Predictions of a model fitted to DFT for real and hypothetical materials (not simulated directly).

ML-r²SCAN+rVV10 run on orthorhombic NaLi₂Br₃ in #71 finished: CBM effective mass = 0.35 mₑ
ML-r2SCAN run on RbNaLi12Ta2O12 in I-4 finished: CBM effective mass = 1.65 mₑ
ML-r2SCAN run on trigonal BiSiBO₅ in #144 finished: CBM effective mass = 1.69 mₑ
ML-r2SCAN run on triclinic NaTbTlZnCuTe₄ in #2 finished: CBM effective mass = 0.55 mₑ
ML-r²SCAN+U run on monoclinic Cs₂CaPd₃F₁₂ in #12 finished: CBM effective mass = 3.7 mₑ
ML-r2SCAN run on monoclinic Ta₃CaF₇ in #8 finished: CBM effective mass = 2.62 mₑ
ML-r²SCAN+rVV10 run on triclinic C₁₁H₂₁O₂P in #2 finished: CBM effective mass = 4.9 mₑ
ML-r2SCAN run on FrLaO2 in R-3m finished: CBM effective mass = 0.52 mₑ
ML-r²SCAN+U run on Sr4Cu2WMoO12 in P4/m finished: CBM effective mass = 1.72 mₑ
ML-r2SCAN run on trigonal MgBe₇O₈ in #156 finished: CBM effective mass = 0.54 mₑ
ML-r²SCAN+rVV10 run on orthorhombic Cs₃Ca₂Cl₈ in #31 finished: CBM effective mass = 10.5 mₑ
ML-r²SCAN+rVV10 run on orthorhombic Sr₃GaP₃ in #62 finished: CBM effective mass = 0.39 mₑ
ML-r2SCAN run on monoclinic KMnIrS₃ in #11 finished: CBM effective mass = 3.6 mₑ
ML-r2SCAN run on rhombohedral MgSe (magnesium selenide) in #160 finished: CBM effective mass = 0.222 mₑ
ML-r²SCAN+rVV10 run on GeSO4 in P-1 finished: CBM effective mass = 1.25 mₑ
ML-r²SCAN+rVV10, without spin-orbit coupling, over all directions run on rhombohedral InW₃Re₃S₈ in #146 finished: CBM effective mass = 1.51 mₑ
ML-r²SCAN+rVV10 run on trigonal La₂GeBrCl in #156 finished: CBM effective mass = 0.41 mₑ
ML-r²SCAN+U+rVV10 run on monoclinic Mo₆PCl₁₇ in #5 finished: CBM effective mass = 16.0 mₑ
ML-r²SCAN+U run on Magnéli phase tetravanadium heptoxide finished: CBM effective mass = 4.3 mₑ
ML-r2SCAN run on tetragonal BiWSbO₆ in #84 finished: CBM effective mass = 1.39 mₑ
ML-r²SCAN+rVV10 run on Ca2SeBrCl in P3m1 finished: CBM effective mass = 0.75 mₑ
ML-r2SCAN run on YP3O9 in C2221 finished: CBM effective mass = 0.57 mₑ
ML-r2SCAN run on trigonal LiCs₂LuV₂O₈ in #164 finished: CBM effective mass = 2.10 mₑ
ML-r2SCAN run on FrDyF4 in Pmm2 finished: CBM effective mass = 0.50 mₑ
ML-r²SCAN+U run on rhombohedral RbU(BO₃)₂ in #148 finished: CBM effective mass = 2.32 mₑ
ML-r²SCAN+rVV10 run on triclinic C₁₁H₁₄O₃ in #1 finished: CBM effective mass = 6.7 mₑ
ML-r2SCAN run on monoclinic Cu₂Ga₂Se₃S in #5 finished: CBM effective mass = 0.112 mₑ
ML-r2SCAN run on MgGaCrO4 in Imma finished: CBM effective mass = 0.83 mₑ
ML-r2SCAN run on monoclinic K₅H₃Se₅O₁₄ in #12 finished: CBM effective mass = 2.55 mₑ
ML-r²SCAN+rVV10 run on orthorhombic Rb₂LiBaBr₅ in #36 finished: CBM effective mass = 0.46 mₑ
ML-r²SCAN+rVV10 run on orthorhombic C₁₃H₁₈BrClO₃ in #44 finished: CBM effective mass = 7.0 mₑ
ML-r2SCAN run on monoclinic Rb₂NaPO₄ in #11 finished: CBM effective mass = 0.47 mₑ